Machine-learning estimates (not first-principles results).

According to ML-DFT-r2SCAN, Gd₃Si₅/CdTe(001) has an interfacial energy σ of -0.06 J/m2.
At the ML-DFT-r2SCAN level, Ta2AlC on 6H-SiC(000-1) shows an interfacial energy σ of 0.50 J/m2.
At the ML-DFT-r2SCAN level, PtGa₂/AlGaAs₂(110) shows an interfacial energy σ of 0.88 J/m2.
According to ML-DFT-r2SCAN, NiSi2 on AlGaN2(0001) has an interfacial energy σ of 1.16 J/m2.
At the ML-DFT-r2SCAN level, CoGa₃/AlP(110) shows an interfacial energy σ of 1.06 J/m2.
At the ML-DFT-r2SCAN level, Ti₃Rh₅/O-terminated diamond(001) shows an interfacial energy σ of -3.46 J/m2.
At the ML-DFT-r2SCAN level, TiRu on O-terminated diamond(110) shows an interfacial energy σ of -3.02 J/m2.
At the ML-DFT-r2SCAN level, TaAl₃/diamond(111) shows an interfacial energy σ of 3.26 J/m2.
At the ML-DFT-r2SCAN level, Hf₂Cu/InP(001) shows an interfacial energy σ of -0.66 J/m2.
At the ML-DFT-r2SCAN level, YPd₃/GaAs(001) shows an interfacial energy σ of 0.28 J/m2.
According to ML-DFT-r2SCAN, SrVO₃/ZnS(110) has an interfacial energy σ of 0.06 J/m2.
At the ML-DFT-r2SCAN level, Ir on H-terminated diamond(111) shows an interfacial energy σ of 1.87 J/m2.